# Estimates from a network trained on simulations for known or invented materials (not simulated directly)

Calculations on cubic VN(100)/monoclinic Ba2Bi2O5(011) with ML-r²SCAN+rVV10 with HSE06 band edges (remark: this method failed a lab check) yield a Schottky barrier to the conduction band of 0.32 eV.

With ML-r²SCAN+rVV10, we obtain for CaSiF6 (R-3) a bulk elastic modulus of 22.9 GPa.

With ML-HSE06, we obtain for monoclinic nickel gold fluoride (NiAu2F8) (P21/c, no. 14) an optical dielectric constant of 2.68.

Calculations on a F-for-S substitution (F_S) in monoclinic ordered CuGaSe1.5S0.5 (C2, no. 5) with ML-r²SCAN with HSE06 band edges (remark: further charges may be stable) yield an ε(1-/0) − Ev of 1.15 eV.